crystal, method, remark, "Φm,eff [eV]"
crystalline Ti3ZrC4 on amorphous HfO2, ML-DFT (r2SCAN), a learned potential made the glass; this method failed a lab check, 4.71
MnTa on amorphous Al2O3 with 4.5 O/nm² between them, ML-DFT (r2SCAN), a learned potential made the glass; this method failed a lab check, 4.27
"crystalline Mg3VC4/HfSiO4 stack, with 2 O/nm² at the interface", ML-DFT (r2SCAN), a learned potential made the glass; this method failed a lab check, 3.84
Ir3Ba/HfSiO4 stack, ML-DFT (r2SCAN), a learned potential made the glass; this method failed a lab check, 3.74
largely disordered Cu3Zr on amorphous HfO2, ML-DFT (r2SCAN), a learned potential made the glass; this method failed a lab check, 3.72
ZnPt/Al2O3 stack, ML-DFT (r2SCAN), a learned potential made the glass; this method failed a lab check, 4.42
HfMo/HfSiO4 stack, ML-DFT (r2SCAN), a learned potential made the glass; this method failed a lab check, 3.97
AuTi on amorphous Al2O3 with 2 O/nm² between them, ML-DFT (r2SCAN), a learned potential made the glass; this method failed a lab check, 4.12
IrRu/HfSiO4 stack, ML-DFT (r2SCAN), a learned potential made the glass; this method failed a lab check, 4.79
crystalline TaLaN2/HfO2 stack, ML-DFT (r2SCAN), a learned potential made the glass; this method failed a lab check, 3.60
Sr3Au on amorphous ZrO2, ML-DFT (r2SCAN), a learned potential made the glass; this method failed a lab check, 3.54
crystalline Ir3Sc on amorphous ZrO2 with 2 O/nm² between them, ML-DFT (r2SCAN), a learned potential made the glass; this method failed a lab check, 4.43
Cr3Ir/ZrO2 stack, ML-DFT (r2SCAN), a learned potential made the glass; this method failed a lab check, 4.25
largely disordered Au3Cr/HfSiO4 stack, ML-DFT (r2SCAN), a learned potential made the glass; this method failed a lab check, 4.80
AuCa on amorphous Al2O3 with 4.5 O/nm² between them, ML-DFT (r2SCAN), a learned potential made the glass; this method failed a lab check, 3.75
"crystalline TaZrN2/HfO2 stack, with 7 O/nm² at the interface", ML-DFT (r2SCAN), a learned potential made the glass; this method failed a lab check, 4.37
crystalline Pt3W/HfO2 stack, ML-DFT (r2SCAN), a learned potential made the glass; this method failed a lab check, 4.82
"crystalline Zr3MoC4/HfSiO4 stack, with 7 O/nm² at the interface", ML-DFT (r2SCAN), a learned potential made the glass; this method failed a lab check, 4.18
"crystalline Sc3Hf/ZrO2 stack, with 7 O/nm² at the interface", ML-DFT (r2SCAN), a learned potential made the glass; this method failed a lab check, 3.44
Co3Pd/HfO2 stack, ML-DFT (r2SCAN), a learned potential made the glass; this method failed a lab check, 4.44
Tl3Pt/ZrO2 stack, ML-DFT (r2SCAN), a learned potential made the glass; this method failed a lab check, 3.93
largely disordered Re3Hf/SiO2 stack, ML-DFT (r2SCAN), a learned potential made the glass; this method failed a lab check, 4.00
VAl on amorphous Al2O3, ML-DFT (r2SCAN), a learned potential made the glass; this method failed a lab check, 3.78
"crystalline Au3V/ZrO2 stack, with 4.5 O/nm² at the interface", ML-DFT (r2SCAN), a learned potential made the glass; this method failed a lab check, 5.16